Compound  Functional  Remark  Valence-band offset (first layer minus the second layer) [eV]
β-Al$_{1.25}$In$_{0.25}$Ga$_{0.5}$O$_{3}$/β-Al$_{0.5}$In$_{0.25}$Ga$_{1.25}$O$_{3}$ heterostructure on β-Al$_{0.5}$Ga$_{1.5}$O$_{3}$($\bar{2}$01)  an ML model of a dielectric-dependent hybrid with spin–orbit coupling  this method failed a lab check  -0.28
β-Al$_{0.75}$In$_{0.5}$Ga$_{0.75}$O$_{3}$/β-AlIn$_{x}$Ga$_{1-x}$O$_{3}$ (x = 0.25) heterostructure on β-Al$_{0.25}$Ga$_{1.75}$O$_{3}$(010)  an ML model of a dielectric-dependent hybrid with spin–orbit coupling  this method failed a lab check  0.14
Sr0.5Pb0.5ZrO3/Ba0.5Sr0.5ZrO3 on KTaO3(001)  an ML model of a dielectric-dependent hybrid with spin–orbit coupling  this method failed a lab check  1.35
Sr$_{x}$Pb$_{1-x}$SnO$_{3}$ (x = 0.5)/SrTiO$_{3}$ heterostructure on LaGaO$_{3}$(001)  an ML model of a dielectric-dependent hybrid with spin–orbit coupling  this method failed a lab check  0.41
SrZr$_{x}$Sn$_{1-x}$O$_{3}$ (x = 0.5)/Ba$_{x}$Sr$_{1-x}$ZrO$_{3}$ (x = 0.5) heterostructure on BaTiO$_{3}$(001)  an ML model of a dielectric-dependent hybrid with spin–orbit coupling  this method failed a lab check  -0.22
BiGaO$_{3}$/LaAlO$_{3}$ heterostructure on Ba$_{0.5}$Sr$_{0.5}$HfO$_{3}$(001)  an ML model of a dielectric-dependent hybrid with spin–orbit coupling  this method failed a lab check  0.69
PbHfO$_{3}$/Y$_{0.5}$Bi$_{0.5}$Ga$_{0.75}$Lu$_{0.25}$O$_{3}$ heterostructure on LaAl$_{0.25}$Sc$_{0.75}$O$_{3}$(001)  an ML model of a dielectric-dependent hybrid with spin–orbit coupling  this method failed a lab check  -0.10
BaHf$_{x}$Ti$_{1-x}$O$_{3}$ (x = 0.75)/La$_{x}$Y$_{1-x}$ScO$_{3}$ (x = 0.5) heterostructure on BaSnO$_{3}$(001)  an ML model of a dielectric-dependent hybrid with spin–orbit coupling  this method failed a lab check  -0.14